Estimates, from a fitted model

Each compound, then its ML-estimated shear modulus G [gigapascals]
VAsNi | 66
Cr-Cu-Ru compound CrCuRu (Fm-3m) | 89
lanthanum strontium gallium oxide (La2SrGa2O7) | 74
TaC0.396Nb0.594 | 97
Ta0.9Ti0.1Ge0.97 | 100
Si0.96Ge0.04N | 89
NbTeMo | 42.1
Ba2Co0.15Y0.85Cu3O7 | 59